Estimates, from a fitted model

ML-estimated bulk modulus [GPa]:
Ca3Mg2Ge4As6O28 = 97
NiCa2 = 31.2
Be0.3Mg0.7B2H8 = 23.5
KSrBi = 23.6
NaSrF3 = 55
Rh0.94Ag0.06 = 249
Tb2Y = 40.3
Ca3MgNb2O9 = 144
Al(FeTa)2 = 203
MnYS3 = 70
NdPd3Se4 = 95
Mg4Zn4Ni3O11 = 160
LaSb4S12 = 27.1
V2PtF12 = 18.7
AgCo0.95Cu0.05O2.06 = 171
Be2CF8 = 11.0
P63/mmc Ni2N = 199
Rb2Nd2Sn3S10 = 30.9
SrBa1.21Co0.79P2 = 44.6
ZnGa4 = 59
CrCoF6 = 23.2
Co(IO3)3 = 35.0
Ba3Mn0.05Zn0.95N3 = 47.0
Li3VAs12 = 44.1
WP1.4Se0.6 (Cmc2_1, No. 36) = 164
Zr6TlSn3H9C6 = 76
ErAsO4 = 144
Tm1.8Mn0.2O3 = 156
Ti2BS = 164
Fm-3m Ni21Ga6Bi2 = 160
CeMnNi3Sn3 = 100
Ca2Sn7O16 = 173